Surrogate-model predictions

Within ML-HSE06, the nearest-neighbour configuration of Ba on the Hf sublattice and a single C interstitial in monoclinic HfO2 is found to have an association energy for Ba_Hf(-2) + C_i(-2) → Ba_Hf–C_i(-4) of -0.29 eV.